At the ML-r2SCAN shifted to the HSE06 gap level, Ag2ZnAuF6 (space group P-1) shows an onset of direct absorption at 1 per μm of 2.6 eV.